## Lu4Hf3Nb3Ga2N5 (C2/m)
ML-r2SCAN meta-GGA results
plasma energy ħω_p: 2.78 eV

## LaO3Si (I4mm)
ML-DFT (PBEsol) results
shear modulus μ: 50 GPa

## LaOF (P4/nmm), at 300 K
ML-r2SCAN meta-GGA results
lattice thermal conductivity without isotope scattering: 7.0 W/(m·K)

## Ca3Ni2Si7 (Cmmm)
ML-r2SCAN meta-GGA results
E_form: -0.45 eV per atom

## Bi2PdB8N8 (R-3m)
ML-vdW-DF3-opt2 results
E_form: -1.09 eV per atom

## amorphous HfO2 with a NAl overlayer
ML-r2SCAN meta-GGA results
remark: a learned potential made the glass
work of separation W_sep without relaxation: 3.00 J/m^2

## Cs2Ir2Zn4P5 (I4/mmm)
ML-DFT (PBEsol) results
shear modulus μ: 28.8 GPa

## GeCN3H6I3 (P21/c)
ML-r²SCAN+rVV10 results
effective mass (holes): 1.97 m_0

## Ra4NbFe2NO9 (P-1), (2-21) surface, from the bulk band edges
ML-HSE06 hybrid DFT results
E_vac − E_VBM: 4.04 eV

## Mg3Al (Pm-3n), (2 1 1) surface plane
ML-r2SCAN meta-GGA results
adsorption energy E_ads of H at the r2SCAN level: -0.37 eV

## Th2HfO6 (Immm), (013) surface
ML-r2SCAN meta-GGA results
γ_surf: 0.96 J/m^2

## Al(100)–ML MoSi2N4 interface
ML-r²SCAN+rVV10 with HSE06 band edges results
remark: this method failed a lab check
n-type SBH: 0.65 eV

## MgGeTeO6 (P-31c)
ML-r2SCAN meta-GGA results
optical dielectric constant: 3.47

## C18H20CuN2O4 (P-1)
ML-r²SCAN+rVV10 results
effective mass (holes): 19.3 m_0

## P63/mmc PdTe(10-10) on Ibam Ba2ZnAs2(010)
ML-r²SCAN+rVV10 with HSE06 band edges results
remark: this method failed a lab check
n-type SBH: 0.81 eV

## CaIrInSn (Amm2)
ML-r2SCAN meta-GGA results
bulk modulus B_0: 79 GPa

## Fm-3m LiBr(110) on Cmc21 K2S3(010)
ML-r²SCAN+rVV10 with HSE06 band edges results
valence band offset of LiBr with respect to K2S3: -1.96 eV

## In2Ti6N7 (P-3m1), (10-12) surface plane
ML-r2SCAN meta-GGA results
work function: 3.28 eV

## SrHf3Pd3Ge4 (P-6m2)
ML-r2SCAN meta-GGA results
shear modulus μ: 59 GPa

## Cu3Ga (Pmmn)
ML-r2SCAN meta-GGA results
remark: without LO-TO splitting
highest optical phonon frequency at Γ: 241 cm⁻¹

## glassy As29Ge17S45Ta9
ML-r²SCAN+rVV10 results
remark: a learned potential made the glass
Young's modulus of elasticity: 25.8 GPa

## amorphous Sb20Ge11S69
ML-HSE06 hybrid DFT results
remark: a learned potential made the glass
estimated E_gap (excl. tail states): 2.50 eV

## β-Al1.25In0.25Ga0.5O3/β-In0.25Ga1.75O3 on β-Al1.5Ga0.5O3(−201)
an ML model of a dielectric-dependent hybrid + SOC results
remark: this method failed a lab check
valence band offset of β-Al1.25In0.25Ga0.5O3 with respect to β-In0.25Ga1.75O3: -0.27 eV

## Y3Ir2Al9 (Immm)
ML-r2SCAN meta-GGA results
estimated band gap: 0.00 eV

## Li7Lu2Mg14In7Se31 (Pmm2), evaluated at temperature T = 300 K
ML-r²SCAN+rVV10 results
lattice thermal conductivity without isotope scattering: 3.9 W/(m·K)

## Ba2CaCu2CdO6 (P-1)
ML-r2SCAN meta-GGA results
remark: without LO-TO splitting
highest optical phonon frequency at Γ: 584 cm⁻¹

## hexagonal MoN(11-20)/foordite SnNb2O6(100) interface
ML-r²SCAN+rVV10 with HSE06 band edges results
remark: this method failed a lab check
n-type SBH: 0.44 eV

## Cd0.125Mg0.875S/In0.625Al0.375As on AlAs0.6Sb0.4(001)
ML-HSE06 + SOC results
remark: this method failed a lab check
valence band offset of Cd0.125Mg0.875S with respect to In0.625Al0.375As: -2.02 eV

## CeZn2C2 (I4/mmm)
ML-r2SCAN meta-GGA results
electron-phonon resistivity at 300 K: 35.6 μΩ-cm

## cubic LaN(100)/cubic CaSe(100) interface
ML-r²SCAN+rVV10 with HSE06 band edges results
valence band offset of LaN with respect to CaSe: 0.82 eV

## Zn6Fe9Sn5 (P63/mmc), Fe vacancy migration, path: the easiest
ML-r²SCAN on a learned potential's paths results
migration energy barrier: 1.22 eV

## β-Ga1.5Al0.5O3/β-In0.5Al1.5O3 heterojunction, (001) orientation, at the in-plane lattice constant of β-Al1.5In0.25Ga0.25O3
an ML model of a dielectric-dependent hybrid + SOC results
remark: this method failed a lab check
valence band offset of β-Al0.5Ga1.5O3 with respect to β-Al1.5In0.5O3: 0.20 eV